{"formula": "Mn2FeGa", "sg": "Pmmm", "xc": "ML-r2SCAN", "Drude plasma frequency [eV]": 3.04}
{"formula": "Sm2Th4Ru6S45", "sg": "P-6m2", "xc": "ML-r2SCAN", "compression modulus [GPa]": 39.1}
{"formula": "amorphous 63.2HfO2–13.5Nb2O5–19.9SiO2–3.5Al2O3 (mol%)", "xc": "ML-r²SCAN+rVV10", "remark": "a learned potential made the glass", "material density [g/cc]": 6.58}
{"formula": "Rh2InSn2Ge", "sg": "Fmm2", "xc": "ML-r2SCAN", "modulus of rigidity [GPa]": 45.6}
{"formula": "NaOH·H2O", "sg": "C2/m", "case": "(021) surface", "xc": "ML-r²SCAN+rVV10", "ionisation energy [eV]": 5.45}
{"formula": "face-centered cubic Pt (110)/cotunnite-type MgH2 (011) junction", "xc": "ML-r²SCAN+rVV10", "remark": "this method failed a lab check", "W_sep [J/m2]": 2.72}
{"formula": "CsLi2ScO3 (110) surface", "sg": "Ama2", "xc": "ML-r2SCAN", "ionisation energy [eV]": 3.65}
{"formula": "amorphous 64ZnO–21SiO2–15WO3 (mol%)", "xc": "ML-r²SCAN+rVV10", "remark": "a learned potential made the glass", "ΔE_form [eV/atom]": -2.09}